Estimates, from a fitted model

# ML-estimated static dielectric constant
Sr3Lu2O5Br2, 14.0
YbAlWO6, 18.5
GeC, 10.1
Ru0.92Co0.08O2, 15.8
LuSbO4, 13.9
Sn3TiO8, 20.4
La3NbNiO8, 28.0
ScV3O9, 12.7